Machine-learning estimates, not calculations

1. Nb2B3(010) (Cmcm) covered by Nb6C5(110) (C2/m): surrogate r²SCAN+rVV10 ideal work of separation (W_sep) 3.5 J m⁻²
2. SrSn(010) (Cmcm) covered by AuZn(111) (Pm-3m): surrogate r²SCAN+rVV10 ideal work of separation (W_sep) 1.6 J m⁻²
3. Rb2P3(111) (Fmmm) covered by TlErS2(0001) (R-3m): surrogate r²SCAN+rVV10 ideal work of separation (W_sep) 0.4 J m⁻²
4. Im-3m W(111) on Pmmn CuTe(001): surrogate r²SCAN+rVV10 ideal work of separation (W_sep) 2.1 J m⁻²
5. Zr3GeO8(001) (I-42m) covered by CdS(11-20) (P6_3mc): surrogate r²SCAN+rVV10 ideal work of separation (W_sep) 0.7 J m⁻²
6. MnIr(110) (P4/mmm) covered by MoB2(01-12) (R-3m): surrogate r²SCAN+rVV10 ideal work of separation (W_sep) 4.1 J m⁻²
7. NbRu(101) (P4/mmm) covered by Ti3Al(10-10) (P6_3/mmc): surrogate r²SCAN+rVV10 ideal work of separation (W_sep) 4.5 J m⁻²
8. NaLuS2(10-14) (R-3m) covered by GaP(100) (F-43m): surrogate r²SCAN+rVV10 ideal work of separation (W_sep) 0.9 J m⁻²
9. P63/mmc Tm(10-11) on Im-3m Nb(110): surrogate r²SCAN+rVV10 ideal work of separation (W_sep) 3 J m⁻²
10. Mo2GaC(0001) (P6_3/mmc) covered by PdSi(011) (Pnma): surrogate r²SCAN+rVV10 ideal work of separation (W_sep) 3.9 J m⁻²
11. C(110) (Fd-3m) covered by NdGa2(10-11) (P6/mmm): surrogate r²SCAN+rVV10 (remark: this method failed a lab check: work of separation) ideal work of separation (W_sep) 3.3 J m⁻²
12. Bi2Ir2O7(111) (Fd-3m) covered by InTe(111) (Fm-3m): surrogate r²SCAN+rVV10 ideal work of separation (W_sep) 1.4 J m⁻²
13. MgAl2O4(100) (Fd-3m) covered by Ti3AlN(100) (Pm-3m): surrogate r²SCAN+rVV10 (remark: this method failed a lab check: work of separation) ideal work of separation (W_sep) 2.5 J m⁻²
14. K2MgH4(001) (I4/mmm) covered by Ag(111) (Fm-3m): surrogate r²SCAN+rVV10 (remark: this method failed a lab check: work of separation) ideal work of separation (W_sep) 0.5 J m⁻²
15. Mo(110) on B-ended MgB2(10−14) (aluminium diboride structure): surrogate r²SCAN+rVV10 (remark: this method has passed no lab check, and failed one on pairs that react) separation work 3.4 J m⁻²
16. B13C2(0001) (R-3m) covered by PrCd(111) (Pm-3m): surrogate r²SCAN+rVV10 ideal work of separation (W_sep) 3.8 J m⁻²